Estimates for ideal, clean interfaces

* AgAlS2(101) (I-42d) grown on ZnSe(100) (F-43m): estimated r2SCAN+rVV10 ideal work of separation 0.8 J m⁻²
* P6/mmm CoSn(0001) on I4/mmm SrGa4(112): estimated r2SCAN+rVV10 ideal work of separation 2.4 J m⁻²
* WC(10-11) (P-6m2) grown on Rb2Se(111) (Fm-3m): estimated r2SCAN+rVV10 (remark: this method failed a lab check: work of separation) ideal work of separation 0.5 J m⁻²
* Ru2B3(10-11) (P63/mmc) grown on Tc(10-11) (P63/mmc): estimated r2SCAN+rVV10 ideal work of separation 5.7 J m⁻²
* LaPd3(100) (Pm-3m) grown on Sb2Te2Se(0001) (R-3m): estimated r2SCAN+rVV10 (remark: this method failed a lab check: work of separation) ideal work of separation 1.4 J m⁻²
* P4/mmm MnPt(001) on Pnma ZrPtGe(001): estimated r2SCAN+rVV10 ideal work of separation 3.9 J m⁻²
* NbB2(0001) (P6/mmm) grown on MnAl(001) (P4/mmm): estimated r2SCAN+rVV10 ideal work of separation 5.2 J m⁻²
* SrZn2P2(10-11) (P-3m1) grown on NaCl(100) (Fm-3m): estimated r2SCAN+rVV10 ideal work of separation 0.5 J m⁻²
* Cu2ZnSiS4(110) (Pmn21) grown on KCl(100) (Fm-3m): estimated r2SCAN+rVV10 ideal work of separation 0.2 J m⁻²
* Pm-3n Nb3Ge(110) on Fm-3m HoTe(100): estimated r2SCAN+rVV10 ideal work of separation 2.2 J m⁻²
* NbRh3(100) (Pm-3m) grown on PbS(100) (Fm-3m): estimated r2SCAN+rVV10 (remark: this method failed a lab check: work of separation) ideal work of separation 2.3 J m⁻²
* Fm-3m Rh(110) on Cmc21 HfGeTe4(010): estimated r2SCAN+rVV10 (remark: this method failed a lab check: work of separation) ideal work of separation 2.2 J m⁻²
* Pm-3m RuAl(110) on Pnma Fe3C(110): estimated r2SCAN+rVV10 ideal work of separation 3.9 J m⁻²
* P42/mnm TiO2(101) on Pbcm PbO(100): estimated r2SCAN+rVV10 ideal work of separation 0.4 J m⁻²
* Ti5Al2C3(0001) (R-3m) grown on TaIr3(111) (Pm-3m): estimated r2SCAN+rVV10 ideal work of separation 5.2 J m⁻²
* LaNi2(100) (Fd-3m) grown on ZnF2(110) (P42/mnm): estimated r2SCAN+rVV10 (remark: this method failed a lab check: work of separation) ideal work of separation 1.7 J m⁻²
* Fm-3m Al(100) on Pm-3m HoRh(110): estimated r2SCAN+rVV10 ideal work of separation 3 J m⁻²
* Au(111) (Fm-3m) grown on ZrB12(110) (Fm-3m): estimated r2SCAN+rVV10 ideal work of separation 2.7 J m⁻²
* Hf(10-10) (P63/mmc) grown on ScNbO4(010) (P2/c): estimated r2SCAN+rVV10 (remark: this method failed a lab check: work of separation) ideal work of separation 2.4 J m⁻²
* Ti5Se4(110) (I4/m) grown on RbPrSe2(10-11) (R-3m): estimated r2SCAN+rVV10 (remark: this method failed a lab check: work of separation) ideal work of separation 0.4 J m⁻²
* Pm-3m ThRh3(100) on I-42d CuInSe2(101): estimated r2SCAN+rVV10 (remark: this method failed a lab check: work of separation) ideal work of separation 2.9 J m⁻²
* TiN(001) on WO2(100) (tugarinovite structure): estimated r2SCAN+rVV10 (remark: this method has passed no lab check, and failed one on pairs that react) ideal work of separation 1.7 J m⁻²
* Mo3Al2C(110) (P4132) grown on RbAu(110) (Pm-3m): estimated r2SCAN+rVV10 (remark: this method failed a lab check: work of separation) ideal work of separation 1.5 J m⁻²
* Co2MnGe(111) (Fm-3m) grown on GaAs(111)B (F-43m): estimated r2SCAN+rVV10 (remark: this method failed a lab check: work of separation) ideal work of separation 2.9 J m⁻²